# Properties predicted by machine learning for materials that may not exist (not simulated directly)

We ran ML-r2SCAN+rVV10 on AgCuMgGeTe4 (C2/m) (at 300 K) and found that its 4ph percentage of the scattering rate of heat-carrying modes is 20.
We ran ML-r2SCAN+rVV10 on Co$_4$(SO$_4$)Te (P-1) and found that its Fermi-level spin polarization magnitude is 1 %.
We ran ML-r²SCAN on TiNbAuCu (Pmmm) and found that its 633 nm reflectance is 58 %.
When amorphous La70Mg30 oxide is calculated with ML-r2SCAN+rVV10 (remark: a learned potential made the glass), the ⟨CN_cation⟩ is 5.8.
When Ge$_2$TeWO$_2$ (P-42m) is calculated with ML-r²SCAN, the dielectric loss factor ε″ at 633 nm wavelength is 7.
We ran ML-r2SCAN+rVV10 with HSE06 band edges on In$_{\mathrm{Cd}}$ in ordered CdTe$_{0.25}$Se$_{0.5}$S$_{0.25}$ (I-42m) (remark: further charges may be stable) and found that its (0/1+) level's depth below the conduction band minimum is 0.0 eV.
We ran ML-r²SCAN on PdCu$_2$Au (P4/mmm) and found that its 650 nm reflectance is 65 %.
When C3H8NO6PZn (P21/c) is calculated with ML-r2SCAN+rVV10, the m$_e$* (DOS) is 1.4 m0.